# Neural-network predictions for known or invented materials

Compound; Symmetry; Case; Theory; Remark; Result
rhombohedral Cu2Ge2Te3; No. 166; (0001) face, from the bulk band edges; ML-r2SCAN; -; VBM depth below vacuum 4.48 eV
ScAs3O9; Cc; -; ML-r2SCAN; -; predicted Eg 4.25 eV
LiSm2YTe5; Cmc21; -; ML-r²SCAN+rVV10; 4f levels left out; predicted Eg 0.64 eV
triclinic Cl6HfRb2; No. 1; -; ML-r²SCAN and r²SCAN+rVV10; -; static dielectric constant ε0 6.31
junction between In0.4375Ga0.5625As0.25P0.75 and Hg0.5Zn0.3125Cd0.0625Mg0.125S, strained to GaAs (001); -; -; ML-HSE06 + spin-orbit coupling; this method failed a lab check; barrier height for electrons going from In0.4375Ga0.5625As0.25P0.75 to Hg0.5Zn0.3125Cd0.0625Mg0.125S -0.80 eV
Te-Ge-Al glass (20 at.% Ge and 13 at.% Al, balance Te); -; -; ML-r²SCAN with HSE06's shift; "a learned potential made the glass; this method failed a lab check"; predicted Tauc bandgap Eg 0.66 eV
CoGa3/diamond(111) contact; -; -; ML-r2SCAN; -; γ_int 3.30 J/m2
triclinic BiCu2InTh2; No. 2; -; ML-r2SCAN; -; B0 87 GPa
tetragonal Ir3PdZn4; No. 139; -; ML-r2SCAN; -; elastic shear modulus 84 GPa
tetragonal BaTiO3(100) with a cubic HoS(100) overlayer; -; -; ML-r²SCAN+rVV10; this method failed a lab check; work of separation W_sep 2.01 J/m2
NbPt2/ZnO(000-1) contact; -; -; ML-r²SCAN with HSE06 band edges; this method failed a lab check; n-type Schottky barrier height 0.41 eV
rhombohedral As6Ca3In4Na2; No. 166; (10-17) face, from the bulk band edges; ML-HSE06; -; VBM depth below vacuum 3.58 eV